# Estimates from a network trained on simulations for known or invented materials

When tetragonal In₄V₂Zr [I4/mmm] is calculated with ML-r²SCAN, the shear modulus G is 60 GPa. When a-B₁₁C₈₉ (2.644 g/cc) is calculated with ML-r²SCAN+rVV10 (remark: a learned potential made the glass), the energy of formation from the elements is 0.6 eV per atom. We ran ML-r²SCAN+rVV10 on a cubic SnTl₂Cl₆(100) slab [Fm3̄m] and found that its VBM depth below vacuum is 7.3 eV. We ran ML-r²SCAN+rVV10 on amorphous B59Te41 at 2.208 g/cm³ (remark: a learned potential made the glass) and found that its energy of formation from the elements is 0.3 eV per atom. When the (010) surface of RbLiWO4 [Cc] is calculated with ML-r²SCAN+rVV10, the surface energy per unit area is 0.4 J/m^2. When monolayer WSSe (S side down) on Cu(110) is calculated with ML-r²SCAN+rVV10, the energy per unit area to separate the interface into unrelaxed slabs is 1.0 J/m^2. When O4Mo [I4/m] is calculated with ML-r²SCAN, the shear modulus G is 33 GPa. When amorphous ZrO₂ covered by Hf₃Lu, interfacial oxygen 7 nm⁻² is calculated with ML-r²SCAN (remark: a learned potential made the glass), the work per unit area to separate the interface without relaxation is 3.7 J/m^2. We ran ML-r²SCAN on tetragonal Cr₂AgYO₈ [I4̄m2] (at 300 K) and found that its kL (no isotope scattering) is 2.1 W m⁻¹ K⁻¹. When Pt(001) on Sc2O3(110) (bixbyite structure) is calculated with ML-r²SCAN+rVV10 (remark: this method failed a lab check), the interfacial cleavage energy is 1.5 J/m^2. When monoclinic C₆H₁₄CuO₈ [P2₁/c] is calculated with ML-r²SCANh, the static dielectric constant is 4.2. When amorphous Ta86Ni14 oxide is calculated with ML-r²SCAN (remark: a learned potential made the glass), the DC dielectric constant is 19. We ran ML-r²SCAN+rVV10 on a-Y₀.₇₆Si₀.₂₄O₁.₆₂ (remark: a learned potential made the glass) and found that its density is 4.6 g/cm³. When amorphous HfSiO₄ covered by crystalline Au₃Ru is calculated with ML-r²SCAN (remark: a learned potential made the glass), the work per unit area to separate the interface without relaxation is 0.5 J/m^2. When monoclinic Ho₂GeO₅ [P2₁/c] is calculated with ML-GW (G₀W₀@r²SCAN) (remark: 4f levels left out), the estimated bandgap energy is 6.4 eV. We ran ML-RPBE on an orthorhombic NbHfLiO₅(100) slab [Pnma] and found that its energy of nitrogen adsorption with the revised Perdew–Burke–Ernzerhof (RPBE) functional is 2.6 eV. We ran ML-r²SCAN on a MoIr contact on c-BN(110) and found that its γ_int is 4.2 J/m^2. We ran ML-r²SCAN on monoclinic ZnPtPd [Cm] and found that its estimated bandgap energy is 0.0 eV. When the Bi₅Sb₂S₄ bilayer is calculated with ML-r²SCAN+rVV10 (remark: this method failed a lab check), the reversible work of separation per unit interface area is 0.35 J/m^2. When monoclinic Pb₃BaSe₄ [Pm] is calculated with ML-r²SCAN+rVV10, the electron band mass is 0.3 m_0. We ran ML-r²SCAN with HSE06 band edges on Li on Hg's site in MgHgSi2P4 [I-4] (in the growth that favours it most) (remark: further charges may be stable) and found that its energy of defect formation with the Fermi level at the gap centre is 0.3 eV. We ran ML-r²SCAN on orthorhombic W₂Cu₃O₉ [Pnma] (remark: without LO-TO splitting) and found that its highest phonon wavenumber at q = 0 (without LO–TO splitting) is 1000 1/cm. We ran ML-r²SCAN on TiS on 4H-SiC(000-1) and found that its γ_int is 1.5 J/m^2. When a Rh₂Sn contact on SiGe(001) is calculated with ML-r²SCAN with HSE06 band edges (remark: this method failed a lab check), the φBn is 0.8 eV.